Throughout this document, values are a machine-learned model's estimates of what the named functional would produce, not calculations or measurements. Some random noise has been added.

Evaluating the dopant segregation energy for the Zn_i defect sitting between the Nb0.9Ti0.1O2.45 film and the SiGe(001) surface (remark: an idealized interface; a learned potential made the glass) with ML-r2SCAN gives about -2.3 eV.
We report the ML-HSE06 binding energy of the complex (neutral defects, isolated defects minus complex) for the P–Sn complex (PO–SnSi) in quartz (silicon dioxide) (P3221) as 1.2 eV.
ML-HSE06 | tantalum incorporated on the germanium sublattice complexed with strontium incorporated on the silicon sublattice in zinc blende SiGe (ordered alloy structure) | association energy for neutral pair from neutral constituents (energy released on pairing) | about 3.2 eV
The short answer is that the ML-HSE06 E_bind for neutral pair from neutral constituents (positive means attraction) for the F interstitial paired with the Sc interstitial (Fᵢ–Scᵢ) in corundum (Al₂O₃) is 6.7 eV.
The ML-r2SCAN value of the interfacial work of separation for Sn(100)/Mo-terminated CuAl2-type Mo2B(001) with B at an areal density of 10.4 nm^-2 between film and substrate (remark: not checked against measurements) is about 1.4 J m-2.
Within ML-HSE06, the pair binding energy for neutral pair from neutral constituents (energy cost of separating the pair) for the Au_Si-O_i complex in elemental silicon-I comes to 0.2 eV.
ML-HSE06 | a scandium interstitial defect paired with fluorine replacing silicon in zinc-blende SiGe (No. 216, an ordered alloy) | E_bind (neutral pair from neutral constituents, positive if bound) | 2.9 eV
[ML-HSE06] The incremental interstitial binding energy for a single Zr interstitial trapped by the N2V cluster in Si-I (remark: all defects neutral) is about 3.45 eV.
For the binding energy of the complex (neutral defects, positive means attraction) of Sc on Ga's site next to interstitial Zr in zinc-blende GaAs (F-43m), ML-HSE06 yields 0.76 eV.
The predicted relaxed interfacial work of separation for AgMg(110) in contact with CuAl2-type W2B(101) across an interface containing O at a coverage of 1/3 ML (remark: not checked against measurements), using ML-r2SCAN, is about 1.8 J m-2.
Within ML-r2SCAN+rVV10, the relaxed work of separation (impurity left on the energetically preferred surface) for the Cu(111)/Fe2P-type Pd2Si(0001) interface after the addition of 9.7e14 B atoms per square centimetre (remark: this method has passed no lab check, and failed one on pairs that react) comes to 3.1 J m-2.
